Estimates for ideal, clean interfaces

formula  functional  remark  work of separation W$_{sep}$ [J/m^2]
ScAl$_3$(110) grown on SrTiO$_3$(110)  surrogate r²SCAN+rVV10  this method failed a lab check: work of separation  1.93